Estimated by a model fitted to DFT

CrSb(0001) deposited on Pt3Si(110) by ML-r²SCAN+rVV10 => ideal work of separation 3.01 J/m²